According to ML-r2SCAN meta-GGA, Gd7ScNb8O32 (space group C2, #5) has a predicted electronic band gap of 4.13 eV.
According to ML-r2SCAN meta-GGA, the (10-11) surface of Y2InN3 (space group P-3m1) (from the bulk band edges) has an E_vac − E_VBM of 3.70 eV.
At the ML-DFT (PBEsol) level, ThCr2Si2-type NpCo2Si2 shows an elastic shear modulus of 99 GPa.
At the ML-r2SCAN+rVV10 level, Ga4GeSb2Se (001) (space group I-42m, #121) (from the bulk band edges) shows an E_vac − E_VBM of 4.62 eV.
At the ML model of a learned potential level, Si0.37Y0.31Sc0.26Ta0.06O1.16N0.39 glass shows a density ρ of 4.27 g/cc.
At the ML-r2SCAN meta-GGA level, Bi(TeO3)F (10-1) (space group P2_1/m, #11) shows an E_vac − E_VBM of 6.12 eV.
At the ML-r2SCAN+rVV10 level, the 1L SnO/IrO2(110) interface shows an unrelaxed work of separation W_sep of 2.11 J m-2.
At the ML-r2SCAN+rVV10 level, Fm-3m NaI(100) on Fm-3m MgS(100) (remark: this method failed a lab check) shows an interfacial work of separation of 0.28 J m-2.
At the ML-r2SCAN+U and HSE06 level, KNiGeF5 (space group Imma) shows a clamped-ion dielectric permittivity ε(∞) of 2.37.
According to ML-PBE0, Y2ScSbO7 (space group Imma) has a static dielectric constant of 21.4.
According to ML-HSE06 + spin-orbit coupling, Ge0.53125Si0.46875/Ge0.375Si0.625 on Si0.5Ge0.5(001) (remark: this method failed a lab check) has a valence band lineup (Si0.46875Ge0.53125 measured from Si0.625Ge0.375) of 0.11 eV.
According to ML-r2SCAN+rVV10 with HSE06 band edges, bct In(001)/tetragonal KAgO(110), coincidence cell 2 (remark: this method failed a lab check) has an n-SBH of 0.66 eV.